Estimates for ideal, clean interfaces

1. MnIr(112) covered by Rh(110): ML-estimated r2SCAN+rVV10 work of interfacial separation 5.77 J m-2
2. Na2S(110) covered by SnO2(110): ML-estimated r2SCAN+rVV10 work of interfacial separation 1.06 J m-2
3. Ti3AlN(100) covered by Ag(111): ML-estimated r2SCAN+rVV10 work of interfacial separation 2.37 J m-2
4. PdP2O6(010) covered by AgLaOS(102): ML-estimated r2SCAN+rVV10 work of interfacial separation 0.91 J m-2
5. LiAlSi(110) covered by V(110): ML-estimated r2SCAN+rVV10 (remark: this method failed a lab check: work of separation) work of interfacial separation 3.38 J m-2
6. RuAl(110) on SiC(110) (zinc blende structure): ML-estimated r2SCAN+rVV10 (remark: this method failed its lab check) work of separation (WoS) 3.71 J m-2
7. LiO(0001) covered by 4H SiC(0001)A: ML-estimated r2SCAN+rVV10 work of interfacial separation 4.47 J m-2
8. Fm-3m YH2(111) on Pmn21 Cu3PSe4(010): ML-estimated r2SCAN+rVV10 (remark: this method failed a lab check: work of separation) work of interfacial separation 2.02 J m-2
9. LuMg(111) covered by Ti5Se4(110): ML-estimated r2SCAN+rVV10 work of interfacial separation 1.52 J m-2
10. HfB2(11-20) covered by ScAs(100): ML-estimated r2SCAN+rVV10 work of interfacial separation 2.26 J m-2
11. NbSb2(20-1) covered by Be(0001): ML-estimated r2SCAN+rVV10 work of interfacial separation 1.45 J m-2
12. Pd2Ge(11-21) covered by SrHg(111): ML-estimated r2SCAN+rVV10 work of interfacial separation 1.91 J m-2
13. TaO2(100) covered by BaNb4O6(001): ML-estimated r2SCAN+rVV10 work of interfacial separation 1.24 J m-2
14. P-6m2 NbN(10-10) on C2/m As2Te3(100): ML-estimated r2SCAN+rVV10 (remark: this method failed a lab check: work of separation) work of interfacial separation 0.27 J m-2
15. Be(10-11) covered by Al(100): ML-estimated r2SCAN+rVV10 work of interfacial separation 2.37 J m-2
16. BaSe(100) covered by Ba2ZnAs2(010): ML-estimated r2SCAN+rVV10 work of interfacial separation 0.82 J m-2
17. Cmcm NbB(111) on P-3m1 SrMg2Sb2(10-11): ML-estimated r2SCAN+rVV10 (remark: this method failed a lab check: work of separation) work of interfacial separation 1.71 J m-2
18. ZnGa2Te4(100) covered by ScPt3(100): ML-estimated r2SCAN+rVV10 (remark: this method failed a lab check: work of separation) work of interfacial separation 1.64 J m-2
19. Cu2HgGeS4(001) covered by TiSi2(010) [Cmcm]: ML-estimated r2SCAN+rVV10 (remark: this method failed a lab check: work of separation) work of interfacial separation 1.84 J m-2
20. BaCu2Se2(101) covered by YbPd(111): ML-estimated r2SCAN+rVV10 (remark: this method failed a lab check: work of separation) work of interfacial separation 1.74 J m-2
21. W2C(010) covered by ErMg(110): ML-estimated r2SCAN+rVV10 work of interfacial separation 3.97 J m-2
22. Fd-3m YRh2(111) on Cmcm BaPd(010): ML-estimated r2SCAN+rVV10 work of interfacial separation 1.92 J m-2
23. Ni3N(0001) covered by ScPd3(110): ML-estimated r2SCAN+rVV10 work of interfacial separation 3.5 J m-2
24. Fm-3m Th(111) on P63/mmc Sc2O2S(0001): ML-estimated r2SCAN+rVV10 (remark: this method failed a lab check: work of separation) work of interfacial separation 1.82 J m-2